These calculated values have been blurred a little, so none is exact.

In approximate r²SCAN, the 3D migration barrier associated with Ru migration by the interstitial mechanism in ZnTe (F-43m, zinc-blende, charge 0, unpaired electrons: 2) (remark: The search reached its limit of time before it had tried every likely hop, so a lower path is likelier than usual) is 0.41 eV.
The approximate r²SCAN prediction for the 3D migration barrier of C(i) migration in Mo is 1.48 eV.
For W(i) migration in bixbyite Sc2O3 (Ia-3, charge state +6) (remark: r2SCAN's barrier changed by -1.05 eV from the smaller supercell to the larger, so it may not be converged in the cell's size; In r2SCAN a form with the displaced host atom further from the guest, or the host further rearranged, lies up to 1.3 eV below the lowest compact form), the 3D migration barrier at the approximate HSE level of theory is about 2.8 eV.
According to approximate HSE, the migration energy barrier along the [0 0 1] direction for interstitial vanadium diffusion in α-quartz SiO2 (P3_221, charge state +2, unpaired electrons: 3) equals about 0.30 eV.
